Properties predicted by machine learning for materials that may not exist:

When Ir diffusion via vacancies in tetragonal Ir₃Pd (space group #115) (path: the easiest) is calculated with ML-HSE06 on a learned potential's paths, the activation energy for migration is 2.20 eV.
When O diffusion via vacancies in trigonal Rb₃Eu(PO₄)₂ (space group #164) (ion charge: 1, path: the easiest) is calculated with ML-HSE06 on a learned potential's paths, the activation energy for migration is 0.60 eV.
We ran ML-r2SCAN+rVV10 on a learned potential's paths on Ca migration by the vacancy mechanism in CaIn2P2 (space group P21/m) (charge: 2, path: the easiest) and found that its activation energy for migration is 1.34 eV.
When O diffusion via vacancies in triclinic Al₅TiO₉ (space group #2) (ion charge: 2, path: the easiest) is calculated with ML-HSE06 on a learned potential's paths, the activation energy for migration is 1.63 eV.
When Rh migration by the interstitial mechanism in Rh3Sn (space group Pm-3m) (path: the easiest) is calculated with ML-r2SCAN on a learned potential's paths, the activation energy for migration is 0.48 eV.
When W migration by the vacancy mechanism in Hf2WPd (space group P4/mmm) (path: the easiest) is calculated with ML-r2SCAN on a learned potential's paths, the activation energy for migration is 2.19 eV.
When Sr diffusion via vacancies in orthorhombic SrCaTe₂MoO₉ (space group #18) (ion charge: 2, path: the easiest) is calculated with ML-HSE06 on a learned potential's paths, the activation energy for migration is 1.60 eV.
We ran ML-HSE06 on a learned potential's paths on Na migration by the interstitial mechanism in Na28Mn4Cu2S18O (space group P-3) (charge: 1, path: the easiest) and found that its activation energy for migration is 0.61 eV.
We ran ML-HSE06 on a learned potential's paths on Ra migration by the vacancy mechanism in Ra5TaN5 (space group Pbcm) (charge: 2, path: the easiest) and found that its activation energy for migration is 0.76 eV.
We ran ML-r2SCAN on a learned potential's paths on Ni interstitial migration in cubic BaNiSi (space group #198) (path: the easiest) and found that its activation energy for migration is 0.95 eV.
When O migration by the vacancy mechanism in SrHfO3 (space group Pnma) (charge: -2, path: the easiest) is calculated with ML-r2SCAN on a learned potential's paths, the activation energy for migration is 0.61 eV.
When S migration by the vacancy mechanism in InS2BrO8 (space group C2/m) (charge: 1, path: the easiest) is calculated with ML-r2SCAN on a learned potential's paths, the activation energy for migration is 1.96 eV.
When La diffusion via vacancies in orthorhombic LaC₆N₉ (space group #63) (ion charge: 3, path: the easiest) is calculated with ML-HSE06 on a learned potential's paths, the activation energy for migration is 2.07 eV.
When Na diffusion via vacancies in rhombohedral NaNbO₃ (space group #161) (ion charge: 1, path: the easiest) is calculated with ML-r2SCAN on a learned potential's paths, the activation energy for migration is 1.28 eV.
We ran ML-r2SCAN+rVV10 on a learned potential's paths on Se diffusion via vacancies in orthorhombic SnSe (space group #62) (ion charge: -2, path: the easiest) and found that its activation energy for migration is 0.65 eV.
When Br diffusion via vacancies in orthorhombic TbAsBr (space group #62) (path: the easiest) is calculated with ML-r2SCAN on a learned potential's paths, the activation energy for migration is 1.03 eV.
When Sc diffusion via vacancies in tetragonal Sc (space group #141) (path: the easiest) is calculated with ML-r2SCAN on a learned potential's paths, the activation energy for migration is 0.47 eV.
When Ru migration by the vacancy mechanism in RuGe2 (space group P4) (path: the easiest) is calculated with ML-r2SCAN on a learned potential's paths, the activation energy for migration is 2.75 eV.
We ran ML-r2SCAN on a learned potential's paths on Ti migration by the interstitial mechanism in Ti5Sn3B (space group P63/mcm) (path: the easiest) and found that its activation energy for migration is 0.46 eV.
When N diffusion via vacancies in orthorhombic Fe₂N₃ (space group #62) (path: the easiest) is calculated with ML-r2SCAN on a learned potential's paths, the activation energy for migration is 1.19 eV.
We ran ML-r2SCAN on a learned potential's paths on Zn diffusion via vacancies in orthorhombic Zn₃Ga (space group #26) (path: the easiest) and found that its activation energy for migration is 0.28 eV.
We ran ML-r2SCAN on a learned potential's paths on Pd migration by the vacancy mechanism in Pd3Sn2As (space group Cmc21) (path: the easiest) and found that its activation energy for migration is 1.16 eV.
We ran ML-HSE06 on a learned potential's paths on As migration by the interstitial mechanism in Ba2HgAs2 (space group Ibam) (path: the easiest) and found that its activation energy for migration is 0.56 eV.
When Cd interstitial migration in cubic CdZrO₃ (space group #221) (ion charge: 2, path: the easiest) is calculated with ML-HSE06 on a learned potential's paths, the activation energy for migration is 0.64 eV.